Estimates, from a fitted model

# ML-estimated second-order elastic constant C11 [GPa]; ML-estimated elastic modulus [GPa]; ML-estimated melting point [K]; ML-estimated formation enthalpy [eV/atom]; ML-estimated average volume per atom [Å³/atom]
Sn3Ir5 | 320 210 1800 -0.19 17.19
Tb2Ti2Se7 | 120 80 1500 -1.60 22.6
lead magnesium niobium oxide (PbMg₀.₁₉Nb₀.₈₁O₃) | 150 120 1400 -2.29 13.65
beryllium phosphide (BeP₂) | 150 160 1600 -0.44 16.01
strontium rhenium oxide (SrReO₃) | 310 200 2200 -2.37 12.38
Mn₂.₄₃Fe₀.₄₇Ca₀.₁₂Al₁.₉₄Ga₀.₀₄Si₃O₁₂ | 310 230 1700 -2.92 9.83
Cs2La4AgTe3Cl9 | 51 34 1100 -2.24 32.1
dysprosium zirconium oxide (Dy₂Zr₂O₇) | 310 230 2500 -3.83 13.15
Lu-Yb compound Lu₀.₉₅Yb₀.₀₅ | 79 66 1700 -0.09 30.1
B₀.₉Al₀.₁As | 250 240 1800 -0.15 14.54
Nb-Pd compound Nb₂Pd₂ | 300 220 2000 -0.32 15.95
ZnBrF | 75 43 820 -1.85 19.86
LuNi₂B₂Ga | 280 220 1600 -0.56 11.86
BrGdV | 90 58 1500 -1.03 24.0
cerium praseodymium oxide (Ce₀.₈Pr₀.₂O₁.₉) | 350 210 2700 -3.78 13.74
LiAl₂Si₂N₅ | 340 290 2000 -1.46 10.05
Cu-Au compound Cu₀.₉₆Au₀.₀₄ (Fm3̄m, No. 225) | 170 130 1300 -0.01 11.98
Sn₃Se₁₀Ir₂ | 110 59 1100 -0.44 23.3
Ca₅Nb₄H₂O₁₆ | 200 140 1800 -2.97 12.32
ClLiO₃ | 52 39 500 -0.78 12.67
Gd-Ni compound Gd₀.₁Ni₀.₉ | 240 190 1700 -0.19 12.72
Mg₀.₉₈Mn₀.₀₂O₂K₂ | 90 56 1300 -2.03 17.42
YNb | 120 78 1800 0.02 24.2
Ga-Pt compound Ga₃.₃₁Pt₀.₆₉ (Pm3̄m, No. 221) | 150 120 730 -0.34 17.16
Mg3Al2Ge3O12 | 270 220 1900 -2.75 9.87
aluminum indium arsenide (Al₂InAs₃) | 120 90 1500 -0.50 24.2
Ti(WO₄)₂ | 150 90 1600 -2.46 16.56
Yb0.41Cr0.59 | 100 72 1200 0.03 20.0
potassium calcium fluoride (KCaF₃) | 110 70 1400 -3.74 16.75
strontium lithium fluoride (SrLiF₃) | 130 110 1200 -3.83 11.68
Ir-Ru compound Ir₀.₆₇Ru₀.₃₃ | 615 533 2500 -0.02 13.90
Nd0.5Sm0.5 | 57 46 1300 -0.06 33.6